Ti6Ni2Cd in Immm, (100) surface by ML-r2SCAN -> electron work function 3.62 eV
GaP0.1875As0.8125/In0.3125Ga0.6875As0.5P0.5 interface grown on Al0.4375Ga0.5625As(001) by ML-HSE06+SOC (remark: this method failed a lab check) -> ΔEc (In0.3125Ga0.6875As0.5P0.5 relative to GaAs0.8125P0.1875) -0.11 eV
ErBi2O4At in C2/m by ML-HSE06 (remark: 4f levels left out) -> predicted bandgap energy 1.71 eV
Ca2VBiRu6I11 in Cm by ML-r2SCAN+rVV10 -> effective hole mass 4.9 m_e
Ba3SrCu in P4/mmm by ML-r2SCAN -> predicted bandgap energy 0.00 eV
ZnGa3ON3 in P1, Sr on Zn's site by ML-r2SCAN with HSE06 band edges (remark: further charges may be stable) -> ε(+1/0) − Ev 0.44 eV
strontium telluride (SrTe) in Fm-3m, F-for-Te substitution by ML-DD-RSH-CAM (remark: further charges may be stable) -> ε(+1/0) − Ev 2.69 eV
I4/m Ti5Se4(110) on Pmn21 TaIrTe4(001) by ML-r2SCAN+rVV10 (remark: this method failed a lab check) -> W_sep 0.52 J/m²
Y4Ti2O in I4/mmm by ML-r2SCAN+rVV10 -> heat of formation -0.81 eV atom⁻¹
Mg3Ga4S9 in P-1 by ML-HSE06 -> predicted bandgap energy 3.12 eV
AlCr2TiN4 in Imma, (101) surface by ML-r2SCAN -> surface energy σ 2.17 J/m²
I dissolved in Ni at 450 K by ML-r2SCAN -> free energy of grain boundary segregation -1.35 eV
PtScTaO6 in P42nm by ML-r2SCAN -> heat of formation -2.47 eV atom⁻¹
cubic Li2AgSb(110) grown on rhombohedral GeTe(11-20) by ML-r2SCAN+rVV10 with HSE06 band edges -> ΔEv (Li2AgSb relative to GeTe) 0.65 eV
amorphous Be0.7Dy0.3O1.15/4H-SiC heterojunction by ML-r2SCAN with hybrid band edges (remark: a learned potential made the glass; this method failed a lab check; 4f levels left out) -> ΔEc (Be0.7Dy0.3O1.15 relative to 4H-SiC) 1.15 eV
Ge4Te2SeS in P42/mcm by ML-QSGW -> predicted bandgap energy 0.35 eV